compound; space group; case; functional; remark; (0/−) defect level below the bottom of the conduction band [eV]
CsSb4F13; I-4; interstitial F; ML-HSE06; further charges may be stable; 4.19